crystal & space group & functional & total (electronic + ionic) dielectric constant \\
\hline
MgZn$_2$Cd$_4$Te$_2$S$_5$ & P2$_1$, No. 4 & ML-r2SCAN+U+rVV10 and HSE06 & 8.7 \\